Estimates for ideal, clean interfaces

Compound & Method & Work of separation [J/m²] \\
\hline
Ni$_{3}$C(11$\bar{2}$3)/Ti$_{2}$AlN(0001) interface & ML-r2SCAN+rVV10 & 6.01 \\
P4/nmm ThOTe(001) on P63/mmc YCuO2(11-20) & ML-r2SCAN+rVV10 & 0.42 \\